Neural-network predictions for materials that may not exist.

Y-doped SiO2 glass (17 cation % Y)
functional: ML-r2SCAN meta-GGA
remark: a learned potential made the glass
estimated gap with tail states: 4.86 eV

Ba in Al at 500 K
functional: ML-r2SCAN meta-GGA
free energy of segregation to grain boundaries: -2.25 eV

HfN(100) (Fm-3m) contact on RbH(100) (Fm-3m)
functional: ML-r2SCAN+rVV10 with HSE06 band edges
remark: this method failed a lab check
electron barrier: 0.02 eV

orthorhombic TiO2 (titanium dioxide) (Pbca, orthorhombic), substitutional niobium on the titanium site
functional: an ML model of the study of a defect (r2SCAN, against HSE06's band edges)
remark: further charges may be stable
defect's formation energy in mid-gap, under the growth that favours it: -0.73 eV

tetragonal GaHSe (P4_2/mmc, tetragonal), selenium vacancy (V_Se) diffusion, ion charge: -2, path: the easiest
functional: ML-r2SCAN+rVV10 on a learned potential's paths
migration barrier: 1.11 eV

In0.3125Al0.6875As0.0625P0.9375/Hg0.3125Zn0.6875Se on Hg0.6875Zn0.3125Se(001)
functional: ML-HSE06 + SOC
remark: this method failed a lab check
hole barrier from the first layer into the second: 0.05 eV

film of Cu(111) on α-cristobalite-structured SiO2(101)
functional: ML-r2SCAN+rVV10 with HSE06 band edges
electron barrier: 3.90 eV

Y3In (Pm-3m), (310) surface
functional: ML-r2SCAN meta-GGA
work function: 3.23 eV

tetragonal ZnIn2SnN4 (I-4, tetragonal)
functional: ML-DD-r2SCANH with spin-orbit coupling
estimated band gap: 0.80 eV

triclinic NbBr4Cl (P-1, triclinic)
functional: ML-r2SCAN+rVV10
remark: without LO-TO splitting
highest zone-center phonon frequency: 341 cm-1

amorphous Se56Zr44 oxide
functional: ML-r2SCAN+rVV10
remark: a learned potential made the glass
formation energy: -2.20 eV/atom

orthorhombic Ba6N2S3 (Imm2, orthorhombic)
functional: ML-HSE06 hybrid DFT
estimated band gap: 1.67 eV

ScFe2 on SiGe(001)
functional: ML-r2SCAN with HSE06 band edges
remark: this method failed a lab check
electron barrier: 0.40 eV

hexagonal SmHf7B16 (P6/mmm, hexagonal)
functional: ML-GGA-PBEsol
shear modulus: 239 GPa

CrIr on amorphous HfO2
functional: ML-r2SCAN meta-GGA
remark: a learned potential made the glass; this method failed a lab check
effective work function: 4.35 eV

Si-Sc-Ta-O glass (cation ratio Si:Sc:Ta = 64:23:13)
functional: ML-r2SCAN meta-GGA
remark: a learned potential made the glass
formation energy: -3.06 eV/atom

monoclinic K2NaBO3 (C2, monoclinic)
functional: ML-r2SCAN meta-GGA
shear modulus: 17.3 GPa

Hf-B-O glass (cation ratio Hf:B = 56:44)
functional: ML-r2SCAN+rVV10
remark: a learned potential made the glass
formation energy: -3.26 eV/atom

TiAl(101) on TiB(210) (FeB structure)
functional: ML-r2SCAN+rVV10
remark: this method failed a lab check
work of separation: 3.87 J/m²

hexagonal K5Pu3O12 (P-62m, hexagonal)
functional: ML-r2SCAN+U
bulk modulus: 62 GPa

SnC2O4·2H2O (Pnma)
functional: ML-r2SCAN+rVV10
estimated band gap: 2.99 eV

(Gd,Y)Ox-inserted amorphous SiO2/HfO2 at a cation dose of 3.6×10¹⁴ cm⁻² (50% Gd, 50% Y)
functional: ML-r2SCAN meta-GGA
remark: a learned potential made the glass; this method failed a lab check; the HfO2 is largely crystalline
threshold shift: -0.425 V

rhombohedral Ga2SnO3 (R-3, rhombohedral)
functional: ML-r2SCAN meta-GGA
shear modulus: 27.8 GPa

monoclinic Hf3CuGa3 (C2/m, monoclinic), (0 0 1) slab
functional: ML-RPBE
adsorption energy of H by RPBE: -0.61 eV

orthorhombic CaCuMnTe3 (Cmcm, orthorhombic)
functional: ML-r2SCAN+rVV10
shear modulus: 13.7 GPa

trigonal Hf3Ti9PdW2 (P-3m1, trigonal)
functional: ML-r2SCAN meta-GGA
shear modulus: 42.7 GPa

monoclinic CaCu2SiSeS3 (Cm, monoclinic)
functional: ML-r2SCAN meta-GGA
remark: without LO-TO splitting
highest zone-center phonon frequency: 507 cm-1

tetragonal ordered ZnSe0.5S0.5 (I-42d, tetragonal), (1 0 2) slab, from the bulk band edges
functional: ML-HSE06 hybrid DFT
ionization energy: 6.51 eV

interface between V3Pt and Si(001)
functional: ML-r2SCAN meta-GGA
interface energy: 0.73 J/m²

In0.125Al0.875As/GaP on AlAs0.5P0.5(001)
functional: ML-HSE06 + SOC
remark: this method failed a lab check
hole barrier from the first layer into the second: 0.02 eV

Zr-Ta-O glass (cation ratio Zr:Ta = 70:30)
functional: ML-r2SCAN with HSE06's shift
remark: a learned potential made the glass; this method failed a lab check
estimated Tauc gap: 4.86 eV

germanium-silicon-selenium glass (28 at.% Ge, 32 at.% Si and 40 at.% Se)
functional: ML-r2SCAN+rVV10
remark: a learned potential made the glass
Young's modulus: 43.5 GPa